Estimates from a network trained on simulations for real and hypothetical materials (not calculations):

[ML-r2SCAN+rVV10] amorphous Nb₀.₅₈Hf₀.₂₄Y₀.₁₂P₀.₀₆O₂.₂₆ (remark: a learned potential made the glass): mass density (ρ) = 5.39 g/cc
[ML-r2SCAN+rVV10] amorphous Ta₀.₄Si₀.₃₈Hf₀.₂₂O₂.₂ (remark: a learned potential made the glass): mass density (ρ) = 5.78 g/cc
[ML-r2SCAN+rVV10] amorphous Al₀.₄₉Si₀.₃₇Ca₀.₁₄OxNy (N/(N+O) = 0.32) (remark: a learned potential made the glass): mass density (ρ) = 2.93 g/cc
[ML-r2SCAN+rVV10] amorphous Sb18Zr17Te40Se25 (remark: a learned potential made the glass): mass density (ρ) = 5.47 g/cc
[ML-r2SCAN meta-GGA] amorphous Ta67N21B12 (remark: a learned potential made the glass): mass density (ρ) = 14.78 g/cc
[ML-r2SCAN+rVV10] amorphous Hf51Al23Ti14La12 oxide (remark: a learned potential made the glass): mass density (ρ) = 7.14 g/cc
[ML-r2SCAN+rVV10] amorphous Ge₆₇In₄S₂₀Te₉ (remark: a learned potential made the glass): mass density (ρ) = 4.83 g/cc
[ML-r2SCAN+rVV10] amorphous Al₀.₆₄P₀.₃₁Zr₀.₀₅O₁.₈₃₅ (remark: a learned potential made the glass): mass density (ρ) = 2.96 g/cc
[ML-r2SCAN+rVV10] amorphous Al86Fe8Si6 oxide (remark: a learned potential made the glass): mass density (ρ) = 3.29 g/cc
[ML-r2SCAN+rVV10] amorphous Si71Al17Zr12 oxynitride with 28% N (remark: a learned potential made the glass): mass density (ρ) = 3.00 g/cc
[ML-r2SCAN+rVV10] amorphous Ta₀.₃₈Zr₀.₃₃Hf₀.₂₉O₂.₁₉ (remark: a learned potential made the glass): mass density (ρ) = 7.58 g/cc
[ML-r2SCAN+rVV10] amorphous Al₀.₇₆La₀.₁Hf₀.₀₈Ca₀.₀₆O₁.₅₁ (remark: a learned potential made the glass): mass density (ρ) = 4.16 g/cc
[ML-r2SCAN+rVV10] amorphous Si91In9 oxynitride with 55% N (remark: a learned potential made the glass): mass density (ρ) = 3.14 g/cc
[ML-r2SCAN+rVV10] amorphous Si₀.₄₉Al₀.₃Hf₀.₂₁O₁.₈₅ (remark: a learned potential made the glass): mass density (ρ) = 3.94 g/cc
[ML-r2SCAN+rVV10] amorphous Si90Hf10 oxynitride with 14% N (remark: a learned potential made the glass): mass density (ρ) = 2.97 g/cc
[ML-r2SCAN+rVV10] amorphous Hf87Ba13 oxide (remark: a learned potential made the glass): mass density (ρ) = 8.75 g/cc
[ML-r2SCAN+rVV10] amorphous Ta₀.₇₅Zn₀.₂Ga₀.₀₅O₂.₁₅ (remark: a learned potential made the glass): mass density (ρ) = 7.32 g/cc
[ML-r2SCAN+rVV10] amorphous Ta₀.₆₃Al₀.₃₇O₂.₁₃ (remark: a learned potential made the glass): mass density (ρ) = 6.37 g/cc
[ML-r2SCAN+rVV10] amorphous Al57Ca43 oxynitride with 37% N (remark: a learned potential made the glass): mass density (ρ) = 2.97 g/cc
[ML-r2SCAN meta-GGA] amorphous Si90Hf10 (remark: a learned potential made the glass): mass density (ρ) = 4.84 g/cc
[ML-r2SCAN+rVV10] amorphous Ge₁₁Sb₂₄Se₂₂Te₄₃ (remark: a learned potential made the glass): mass density (ρ) = 5.42 g/cc
[ML-r2SCAN+rVV10] amorphous Ti₀.₈₇W₀.₀₉Zr₀.₀₄O₂.₀₉ (remark: a learned potential made the glass): mass density (ρ) = 4.35 g/cc
[ML-r2SCAN+rVV10] amorphous Ge49La23B15Si13 oxide (remark: a learned potential made the glass): mass density (ρ) = 4.30 g/cc
[ML-r2SCAN+rVV10] amorphous B₀.₆₂Sc₀.₂₂Si₀.₁₆O₁.₅₈ (remark: a learned potential made the glass): mass density (ρ) = 2.43 g/cc
[ML-r2SCAN+rVV10] amorphous Hf₀.₈₃Ti₀.₁₇OxNy (N/(N+O) = 0.5) (remark: a learned potential made the glass): mass density (ρ) = 9.24 g/cc
[ML-r2SCAN+rVV10] amorphous Si₀.₆₇Al₀.₃₃OxNy (N/(N+O) = 0.62) (remark: a learned potential made the glass): mass density (ρ) = 2.95 g/cc
[ML-r2SCAN+rVV10] amorphous W39Ag18Te17Se26 (remark: a learned potential made the glass): mass density (ρ) = 10.03 g/cc
[ML-r2SCAN+rVV10] amorphous W₀.₇₂P₀.₂₈O₂.₈₆ (remark: a learned potential made the glass): mass density (ρ) = 4.70 g/cc
[ML-r2SCAN meta-GGA] amorphous Cu₄₀Nb₄₃Si₁₇ (remark: a learned potential made the glass): mass density (ρ) = 7.88 g/cc
[ML-r2SCAN meta-GGA] amorphous Al₃Fe₅₀W₄₇ (remark: a learned potential made the glass): mass density (ρ) = 13.92 g/cc
[ML-r2SCAN+rVV10] amorphous In43Ga37Zn13Sr7 oxide (remark: a learned potential made the glass): mass density (ρ) = 5.98 g/cc
[ML-r2SCAN+rVV10] amorphous Hf₀.₄₃Al₀.₃Nb₀.₂₇O₁.₉₈₅ (remark: a learned potential made the glass): mass density (ρ) = 6.46 g/cc